{"formula": "NaPaOBr4", "sg": "F-43m", "xc": "ML-r2SCAN with spin–orbit coupling", "energy separation of the spin-split conduction bands [meV]": 0.1}
{"formula": "ordered K2Te0.8Se0.2", "sg": "I4/m", "xc": "ML-r2SCAN with spin–orbit coupling", "energy separation of the spin-split conduction bands [meV]": 0.0}
{"formula": "Al6S32Sn2Y12Zn", "sg": "P3", "xc": "ML-r2SCAN with spin–orbit coupling", "energy separation of the spin-split conduction bands [meV]": 0.4}
{"formula": "Ca10As5H2Br3", "sg": "P212121", "xc": "ML-r2SCAN with spin–orbit coupling", "energy separation of the spin-split conduction bands [meV]": 0.1}